Estimated by a model fitted to DFT

cubic TaN(100) on hexagonal Zr(10-10) / ML-predicted r²SCAN+rVV10 / work of separation W_sep: 3.49 J/m^2
hexagonal MoN(10-10) on rhombohedral Ni3Se2(11-20) / ML-predicted r²SCAN+rVV10 / work of separation W_sep: 3.24 J/m^2
bcc Ra(100) on rhombohedral NdAlO3(10-14) / ML-predicted r²SCAN+rVV10 (remark: this method failed a lab check: work of separation) / work of separation W_sep: 0.93 J/m^2
cubic ScN(100) on SiC(100) [F-43m] / ML-predicted r²SCAN+rVV10 / work of separation W_sep: 2.48 J/m^2
bcc Na(100) on cubic TiPtGe(100) / ML-predicted r²SCAN+rVV10 (remark: this method failed a lab check: work of separation) / work of separation W_sep: 1.51 J/m^2
P4/mmm FePt(001) on P63/mmc PdTe(10-10) / ML-predicted r²SCAN+rVV10 / work of separation W_sep: 2.34 J/m^2
orthorhombic YSi(111) on tetragonal Ba2Nb5O9(001) / ML-predicted r²SCAN+rVV10 / work of separation W_sep: 1.24 J/m^2
tetragonal CaMoO4(001) on tetragonal Ba4Sb2O(001) / ML-predicted r²SCAN+rVV10 / work of separation W_sep: 0.69 J/m^2